{"formula": "Sc2SnSe5", "sg": "#1", "xc": "ML-r²SCAN+rVV10", "elastic constant (C44) [GPa]": 20.7}
{"formula": "Co4SbP3", "sg": "#6", "xc": "ML-r2SCAN", "elastic constant (C44) [GPa]": 106.1}
{"formula": "NiNb2Se6", "sg": "C2", "xc": "ML-r²SCAN+rVV10", "elastic constant (C44) [GPa]": 23.3}
{"formula": "HfMg2In", "sg": "P4/mmm", "xc": "ML-r2SCAN", "elastic constant (C44) [GPa]": 62.3}
{"formula": "Be(NO3)2·4H2O", "sg": "#122", "xc": "ML-r²SCAN+rVV10", "elastic constant (C44) [GPa]": 11.4}
{"formula": "RuSe2", "sg": "#15", "xc": "ML-r2SCAN", "elastic constant (C44) [GPa]": 72.7}
{"formula": "PtWP", "sg": "#62", "xc": "ML-r2SCAN", "elastic constant (C44) [GPa]": 68.5}
{"formula": "K2CdPdO4", "sg": "P2/m", "xc": "ML-r²SCAN+U", "elastic constant (C44) [GPa]": 41.1}
{"formula": "AgSrLaSb3", "sg": "#69", "xc": "ML-r2SCAN", "elastic constant (C44) [GPa]": 19.5}
{"formula": "SnRuAg2S4", "sg": "#31", "xc": "ML-r²SCAN+rVV10", "elastic constant (C44) [GPa]": 12.9}
{"formula": "Tl2Nb9La6O31", "sg": "#87", "xc": "ML-r2SCAN", "elastic constant (C44) [GPa]": 35.5}
{"formula": "SnSr8N2", "sg": "#148", "xc": "ML-r²SCAN+rVV10", "elastic constant (C44) [GPa]": 12.6}
{"formula": "Ni9Co9Ga2Ge4", "sg": "#123", "xc": "ML-r2SCAN", "elastic constant (C44) [GPa]": 125.5}
{"formula": "C2H8P2O7Mn2Zn2", "sg": "P21", "xc": "ML-r²SCAN+U+rVV10", "elastic constant (C44) [GPa]": 17.6}
{"formula": "Cu6Co7InLaP2O2", "sg": "#123", "xc": "ML-r2SCAN", "elastic constant (C44) [GPa]": 63.9}
{"formula": "ZnGa5Al2", "sg": "P-1", "xc": "ML-r2SCAN", "elastic constant (C44) [GPa]": 12.4}